Estimates, from a fitted model

# ML-estimated ionization energy [electron-volts]; ML-estimated static dielectric constant; ML-estimated melting temperature [K]; ML-estimated volume per atom [Å^3]; ML-estimated thermal conductivity κ [W/(cm K)]
SnCo2Se3: 5.22 27.8 1138 18.76 0.0176
AgSe2P: 5.64 16.6 775 22.3 0.0076
KSmAlF6: 6.06 6.8 1172 14.82 0.0181
Cs2LiRhC6N6: 8.31 5.7 658 19.47 0.0167
Ge2I19V9F10: 5.85 7.6 794 27.7 0.0091
Zn1.7Sn0.3N2: 5.55 13.8 1490 11.67 0.098
Ba0.99Ca0.01CuSeF: 4.40 11.9 1388 20.5 0.0136
GaCs2Br5: 6.70 6.1 727 37.6 0.00482
SbS7BrF6: 7.10 6.7 377 21.6 0.0085
BeRb4As2: 2.74 8.8 919 37.9 0.0106
Cu1.9Li0.1SnS3: 5.51 12.9 1055 20.2 0.0192